Output of a DFT surrogate for materials that may not exist:

Task: estimate the ML-r2SCAN + SOC result for TlPaZrO5 (thallium protactinium zirconium oxide) (space group C2/c).
Answer: r2SCAN gap with the coupling 2.8 eV

Q: What does ML-r2SCAN + SOC give for BrH9O5Si10 (space group P-1)?
A: The r2SCAN gap with the coupling is 2.8 eV.

Q: What does ML-r2SCAN + SOC give for Ba4SbP7Se16 (space group P-1)?
A: The r2SCAN gap with the coupling is 1.7 eV.

Q: What does ML-r2SCAN + SOC give for Cs2Rb4CdHgH10 (space group R3)?
A: The r2SCAN gap with the coupling is 3.0 eV.